Neural-network predictions for possibly hypothetical materials

Task: estimate the ML-DFT-r2SCAN result for orthorhombic YMgPd [Pnma].
Answer: free-carrier plasma energy without interband screening 3.70 eV

Q: What does ML-DFT-r2SCAN give for monoclinic TaTi4AlCrMo8 [Cm]?
A: The free-carrier plasma energy without interband screening is 3.62 eV.

Q: What does ML-DFT-r2SCAN give for orthorhombic BaV6 [Cmcm]?
A: The free-carrier plasma energy without interband screening is 2.20 eV.

Q: What does ML-DFT-r2SCAN give for rhombohedral ScAl2Cr7Ga7Ru14 [R-3m]?
A: The free-carrier plasma energy without interband screening is 2.36 eV.

Q: What does ML-DFT-r2SCAN give for Ca2Pt2Sn [P4/mbm]?
A: The free-carrier plasma energy without interband screening is 4.55 eV.

Task: estimate the ML-DFT-r2SCAN result for cubic Hf4MoFe [F-43m].
Answer: free-carrier plasma energy without interband screening 1.66 eV

Task: estimate the ML-DFT-r2SCAN result for orthorhombic Ti9Zn2Ga12Cu4 [Ama2].
Answer: free-carrier plasma energy without interband screening 2.49 eV

Q: What does ML-DFT-r2SCAN give for Sr4AlIn3Mo4 [C2/m]?
A: The free-carrier plasma energy without interband screening is 2.29 eV.

Task: estimate the ML-DFT-r2SCAN result for orthorhombic Ba3Zn4Hg2Rh4 [Immm].
Answer: free-carrier plasma energy without interband screening 2.96 eV

Q: What does ML-DFT-r2SCAN give for tetragonal HoRh2PdB [P4/mmm]?
A: The free-carrier plasma energy without interband screening is 1.86 eV.

Task: estimate the ML-DFT-r2SCAN result for Sm32Ta3Sb9O32 [I4/mcm].
Answer: free-carrier plasma energy without interband screening 1.66 eV

Task: estimate the ML-DFT-r2SCAN result for monoclinic Pd6Cu2La [C2/m].
Answer: free-carrier plasma energy without interband screening 3.60 eV

Q: What does ML-DFT-r2SCAN give for orthorhombic CaMg4Ir [Pmma]?
A: The free-carrier plasma energy without interband screening is 3.91 eV.

Q: What does ML-DFT-r2SCAN give for orthorhombic Sc3ZnGa3 [Cmcm]?
A: The free-carrier plasma energy without interband screening is 2.94 eV.

Task: estimate the ML-DFT-r2SCAN result for hexagonal La5Sb [P-62m].
Answer: free-carrier plasma energy without interband screening 2.79 eV

Q: What does ML-DFT-r2SCAN give for orthorhombic V2Si [Pnma]?
A: The free-carrier plasma energy without interband screening is 2.36 eV.